Approximate values: calculated results with some random noise added.

Approximate r2SCAN | an oxygen divacancy (VO–VO) in cubic Sc2O3 | transition level ε(0/-) measured from the VBM | about 4.4 eV
What does approximate r²SCAN+rVV10 with HSE06 band edges give for the Ev(WSe2) - Ev(ZrSe2) of the hexagonal tungsten diselenide (0001)/trigonal zirconium diselenide (0001) heterojunction? 0.69 eV.
In the case of substitutional Te on Ge or Si sites at the Ge/Si0.25Ge0.75(001) interface (0.79×10¹⁴ per cm²) (remark: the alloy is an ordered stand-in), the segregation energy E_seg from the Si0.25Ge0.75 interior from approximate r2SCAN is about 0.03 eV.
Entry for an orthorhombic iron carbide (010)/rhombohedral alumina(01-12) Schottky contact (remark: this method failed a lab check: a barrier's change between two metals on one substrate): approximate r²SCAN+rVV10 with HSE06 band edges p-type Schottky barrier height = about 3.89 eV.
The approximate r2SCAN minimum computed energy of the pair at 4.24 Å relative to the pair at its shortest separation (total charge +4) for an oxygen divacancy (VO–VO) in bixbyite Sc2O3 is about -0.26 eV.
The approximate r2SCAN data give the minimum computed energy of the pair at 3.85 Å relative to the pair at its shortest separation (total charge 0) for Al on Si's site next to As on Si's site in diamond cubic Si (Fd-3m) as 0.75 eV.
This section concerns the complex formed by a phosphorus-on-silicon substitution and a phosphorus-on-silicon substitution (PSi–PSi) in zircon-type HfSiO4 (remark: some electrons of P_Si–P_Si(-4) may be the host's own; P_Si–P_Si(-4) may not be converged), whose transition level ε(2-/4-) measured from the VBM in approximate PBE0 is 7.0 eV.
The approximate r²SCAN+rVV10 prediction for the work of separation of orthorhombic Zr2Se(110) deposited on marcasite-type copper diselenide (010) is about 4.40 J m⁻².
Method: approximate r²SCAN+rVV10; property: work of separation; structure: monoclinic Pd7Se2(10-1) deposited on hexagonal Pt2B(0001); value: 2.90 J m⁻².
The approximate r²SCAN+rVV10 with HSE06 band edges number for the Ec(ZrO2) - Ec(CaSnO3) of Fm-3m ZrO2(111) on R-3 CaSnO3(01-12) is -0.09 eV.
Entry for W in Co at 800 K: approximate r2SCAN E_seg at the most stable site = about -0.5 eV.
We report the approximate HSE06 energy with respect to the main interfacial site when substituting for nitrogen in the fourth atomic layer of GaN for AlN on (0001) GaN with C substitution for N at the interface (2.85×10¹⁴ per cm²) as about 0.07 eV.
As for an interfacial Be impurity occupying the Al, Ga or In site in the In0.5Al0.5P-on-In0.5Ga0.5P(001) heterostructure (1.55×10¹⁴ per cm²), the segregation energy E_seg from the In0.5Ga0.5P interior with approximate r2SCAN comes out at 0.0 eV.
If approximate r²SCAN+rVV10 with HSE06 band edges is used for LaOCl on ZrS3 (remark: this method failed a lab check: barrier for holes), the resulting Ev(ZrS3) - Ev(LaOCl) is about 1.3 eV.
Using approximate r2SCAN, we find that the segregation energy E_seg from the Al0.5Ga0.5As interior for Al0.5Ga0.5As on (001) GaAs with C substitution for As at the interface (0.78×10¹⁴ per cm²) is about -0.05 eV.
